Estimates, from a fitted model

For each compound: ML-estimated atomic volume Ω [Å³ per atom]; ML-estimated total thermal conductivity [W/(m K)]
Nd-Ga-Rh compound NdGa₁.₈₄Rh₀.₁₆, 21 10
Eu2AlO3.6S0.4F, 13.2 3.6
strontium gadolinium copper oxide SrGd₂CuO₅, 13.5 2.2
technetium cesium oxide TcCsO₄, 21 1.5
H₁₀Sm₂IN₂Cl₃, 14.9 1.2
scandium iodide, 38 1.2
CoH₄OsC₅N₂O₆, 13.3 3.0
Ru-Co compound Ru₀.₄Co₀.₆, 12.1 45
BaCuAs₀.₄P₁.₆O₇, 13.1 2.2
rubidium hexabromoplatinate, 32 0.65
K3Mn11Al2, 19.8 3.6
tungsten sulfide W₀.₂₅S₀.₇₅, 21 8
K₁.₈₆Ba₂MnSe₁.₉S₀.₁O₂, 25 1.2
CaNiNb2O7 (P21/c), 11.7 2.1
TiTlRh, 17.5 4.0
NaSc(SiS₃)₂, 22 1.9
gallium hydride GaH (Fm3̄m), 13.2 17
CsCoF4·2H2O (C2/c), 12.6 1.2
cadmium neodymium indium telluride Cd₂NdInTe₅ (Cmc2₁), 32 0.59
barium manganese vanadium oxide Ba₂MnVO₆, 14.4 2.1
terbium iron cobalt oxide TbFe₄Co₃O₁₂, 9.9 5.5
cesium nickel selenide Cs₄Ni₃Se₁₄, 30 0.8
Mg₂Si₂Ag₂O₇, 12.0 1.9
B₂₁H₂₁S, 9.6 5.6